Machine-learning estimates for possibly hypothetical materials (not simulated directly):

[ML-r²SCAN] Ga3 Mn5 Pd4 (P4/mmm): shear modulus μ = 42.8 GPa
[ML-r2SCAN+rVV10] As3 Bi2 Ni1 Ti3 Zr6 (P63/mmc): formation enthalpy = -0.82 eV atom⁻¹
[ML-r2SCAN+rVV10] ML PbI2/Rh(100): work of adhesion W_adh for rigid separation = 1.95 J/m2
[ML-r²SCAN] Al2 P2 Ta1 Zr3 (P3m1): bulk elastic modulus = 133 GPa
[ML-r2SCAN+rVV10] Cs1 Sb1 Sr1 (P4/nmm): hole mass = 2.29 m₀
[ML-r²SCAN] NiPd6Ga2 (Fmmm): bulk elastic modulus = 176 GPa
[ML-r2SCAN+rVV10 with HSE06 band edges] Nb5N6(0001)/BiCuS2(001) (remark: this method failed a lab check): Schottky barrier height for electrons = 0.01 eV
[an ML model of the study of adsorption in HSE06+D4 (starting from r2SCAN's structures)] B2 Ni1 Zr2 (Immm), (1 0 3) face: energy of adsorption of OH from the D4-corrected HSE06 hybrid functional = -2.11 eV
[ML-r²SCAN] NbAu2 deposited on Ga2AsP(110): specific interfacial energy = 1.12 J/m2
[ML-r²SCAN] Y2Pd3Sb2 (R3m): bulk elastic modulus = 103 GPa
[ML-r²SCAN] rhodium, dilute Cu impurity: solution energy relative to the elemental solute = 0.30 eV
[ML-HSE06] copper(I) selenide (P41212): clamped-ion dielectric permittivity ε(∞) = 10.4
[ML-r2SCAN+rVV10] C5H8N2O (Cc): hole mass = 6.9 m₀
[ML-r2SCAN+rVV10] C5H10F3O4P (P21): hole mass = 13.6 m₀
[ML-r²SCAN] Bi1 Mn2 N5 Ti10 (P6mm): orientation-averaged linear expansion coefficient α(300 K) = 8.4 ppm/K
[an ML model of the study of a defect (r2SCAN+rVV10, against HSE06's band edges)] Ge4SeS3 (P-1), Sb on Ge's site (remark: further charges may be stable): ΔHf of the defect at EF = E_VBM + Eg/2 in its most favorable growth limit = 0.79 eV
[ML-r²SCAN] Ir4 Rh1 Sn13 Sr3 Te2 (Pm-3n): formation enthalpy = -0.51 eV atom⁻¹
[ML-r2SCAN with hybrid band edges] a-Ti2Nb2O9–4H-SiC interface (remark: a learned potential made the glass; this method failed a lab check): conduction band discontinuity (Ti2Nb2O9 relative to 4H-SiC) = -0.27 eV
[ML-DD-r2SCANH with spin-orbit coupling] Li2ZnSiSe4 (I-4): predicted energy gap = 4.22 eV
[ML-HSE06] Mg5Cd5Se6S4 (Pna21), Cd on Se's site (remark: further charges may be stable): (+/0) donor level above the valence band = 1.94 eV
[ML-r²SCAN] Ce6NbO12 (R-3), neutral Nb vacancy, Nb-rich: E_form = 5.78 eV
[ML-HSE06] Ag2 Br24 Ca3 Cd6 Li4 (P2/c): predicted energy gap = 3.52 eV
[ML-r²SCAN] Ag1 Ca4 La1 (Pmm2): formation enthalpy = -0.06 eV atom⁻¹
[ML-r2SCAN with HSE06 band edges] Al1 B1 Cu2 S4 (I-4), Sm substitutional on Cu (remark: further charges may be stable; 4f levels left out): (+/0) donor level above the valence band = 2.05 eV
[ML-r2SCAN+rVV10 with HSE06 band edges] Sr2CaP2 (Ibam), In on P's site (remark: further charges may be stable): acceptor ionization energy (0/-) = 0.99 eV
[ML-r²SCAN] Hg1 Rb1 Te1 (C2/m): bulk elastic modulus = 15.1 GPa
[ML-r2SCAN+rVV10] R-3m CuRhO2(01-12) on Pm-3m BaSnO3(100) (remark: this method failed a lab check): work of separation = 1.91 J/m2
[ML-r²SCAN] Zr4NSe5 (C2/m), (201) surface: workfunction = 4.61 eV
[ML-r²SCAN] Ga1 Ge4 Rb1 Se10 (I-4), neutral Se vacancy, Se-rich growth conditions: E_form = 1.14 eV
[ML-r2SCAN+rVV10 with HSE06 band edges] LaSn3(110)/Ba2ZnN2(001) (remark: this method failed a lab check): Schottky barrier height for electrons = 0.21 eV
[ML-r2SCAN, quasi-harmonic to first order] Ca1 O12 Sn3 Ti4 (P-1): direction-averaged linear expansion coefficient αL(300 K) computed with the r2SCAN functional = 8.3 ppm/K
[ML-r2SCAN with hybrid band edges, after melting in r2SCAN] amorphous Ca0.7Hf0.3O0.95N0.24 on Ge (remark: this method failed a lab check): conduction band discontinuity (Ca0.7Hf0.3O0.95N0.24 relative to Ge) = 1.97 eV